Task: estimate the ML-r2SCAN+rVV10 result for a-As17Sb21Se55Sn7 (remark: a learned potential made the glass).
Answer: density (d) 5.0 g/cm3

Task: estimate the ML-r2SCAN+rVV10 result for amorphous Nb77Mg23 oxide (remark: a learned potential made the glass).
Answer: density (d) 4.3 g/cm3

Q: What does ML-r²SCAN give for amorphous Zr53P26Co13B8 (remark: a learned potential made the glass)?
A: The density (d) is 6.2 g/cm3.

Q: What does ML-r2SCAN+rVV10 give for amorphous Si68P24La8 oxide (remark: a learned potential made the glass)?
A: The density (d) is 2.6 g/cm3.

Q: What does ML-r²SCAN give for B12Hf13Ta75 metallic glass (remark: a learned potential made the glass)?
A: The density (d) is 15.2 g/cm3.

Q: What does ML-r2SCAN+rVV10 give for a-Zr0.55Ga0.45O1.775 (remark: a learned potential made the glass)?
A: The density (d) is 5.3 g/cm3.

Q: What does ML-r2SCAN+rVV10 give for amorphous Al44Si34La15Hf7 oxynitride with 50% N (remark: a learned potential made the glass)?
A: The density (d) is 4.3 g/cm3.

Q: What does ML-r2SCAN+rVV10 give for a-Ge14P66Se20 (remark: a learned potential made the glass)?
A: The density (d) is 3.3 g/cm3.

Q: What does ML-r2SCAN+rVV10 give for a-S16Sb45Se25Te14 (remark: a learned potential made the glass)?
A: The density (d) is 5.2 g/cm3.

Task: estimate the ML-r²SCAN result for amorphous Co25B24Fe30Zr21 (remark: a learned potential made the glass).
Answer: density (d) 7.3 g/cm3

Q: What does ML-r2SCAN+rVV10 give for a-Ge20Sb15Se65 (remark: a learned potential made the glass)?
A: The density (d) is 4.5 g/cm3.

Task: estimate the ML-r2SCAN+rVV10 result for a-B0.58Ge0.2Si0.17Zn0.05O1.66 (remark: a learned potential made the glass).
Answer: density (d) 2.5 g/cm3

Q: What does ML-r2SCAN+rVV10 give for a-Mg0.79La0.09Ti0.07P0.05O1.19 (remark: a learned potential made the glass)?
A: The density (d) is 3.5 g/cm3.

Task: estimate the ML-r²SCAN result for B10Fe63Nb15Si12 metallic glass (remark: a learned potential made the glass).
Answer: density (d) 7.3 g/cm3

Task: estimate the ML-r²SCAN result for Fe74K9Ta17 metallic glass (remark: a learned potential made the glass).
Answer: density (d) 8.5 g/cm3

Task: estimate the ML-r2SCAN+rVV10 result for a-Te0.73Hf0.15Nb0.12O2.06 (remark: a learned potential made the glass).
Answer: density (d) 5.8 g/cm3

Q: What does ML-r2SCAN+rVV10 give for a-S64Te36 (remark: a learned potential made the glass)?
A: The density (d) is 3.7 g/cm3.

Q: What does ML-r2SCAN+rVV10 give for amorphous Ge12Sb16S37Al35 (remark: a learned potential made the glass)?
A: The density (d) is 3.5 g/cm3.

Q: What does ML-r2SCAN+rVV10 give for a-Ta0.66Sr0.13P0.12Hf0.09O2.26 (remark: a learned potential made the glass)?
A: The density (d) is 6.7 g/cm3.

Q: What does ML-r2SCAN+rVV10 give for a-Sn0.73In0.13Mg0.14O1.795 (remark: a learned potential made the glass)?
A: The density (d) is 6.3 g/cm3.

Q: What does ML-r2SCAN+rVV10 give for a-Zr0.56P0.33Ti0.11O2.165 (remark: a learned potential made the glass)?
A: The density (d) is 4.2 g/cm3.

Task: estimate the ML-r2SCAN+rVV10 result for a-Mg0.48Pb0.39Ba0.13OxNy (N/(N+O) = 0.49) (remark: a learned potential made the glass).
Answer: density (d) 5.8 g/cm3

Task: estimate the ML-r2SCAN+rVV10 result for a-Hf0.44Sr0.35Al0.11La0.1O1.545 (remark: a learned potential made the glass).
Answer: density (d) 6.6 g/cm3

Task: estimate the ML-r²SCAN result for B20Ge7Ni73 metallic glass (remark: a learned potential made the glass).
Answer: density (d) 8.4 g/cm3

Task: estimate the ML-r2SCAN+rVV10 result for a-Zr0.43Zn0.35Al0.22O1.54 (remark: a learned potential made the glass).
Answer: density (d) 5.0 g/cm3

Q: What does ML-r2SCAN+rVV10 give for a-As6Bi47Se31Ti16 (remark: a learned potential made the glass)?
A: The density (d) is 6.9 g/cm3.

Task: estimate the ML-r2SCAN+rVV10 result for amorphous Mo33Si29Ge23Te15 oxide (remark: a learned potential made the glass).
Answer: density (d) 4.0 g/cm3

Task: estimate the ML-r2SCAN+rVV10 result for a-In16Sb25Se45Te14 (remark: a learned potential made the glass).
Answer: density (d) 5.5 g/cm3

Q: What does ML-r2SCAN+rVV10 give for a-Ga61Se11Sn12Te16 (remark: a learned potential made the glass)?
A: The density (d) is 5.5 g/cm3.

Q: What does ML-r2SCAN+rVV10 give for a-Y0.89Ti0.11O1.555 (remark: a learned potential made the glass)?
A: The density (d) is 5.0 g/cm3.

Task: estimate the ML-r²SCAN result for B8Co51Fe41 metallic glass (remark: a learned potential made the glass).
Answer: density (d) 8.1 g/cm3

Task: estimate the ML-r2SCAN+rVV10 result for a-Ge22Sb24Se40Te14 (remark: a learned potential made the glass).
Answer: density (d) 5.2 g/cm3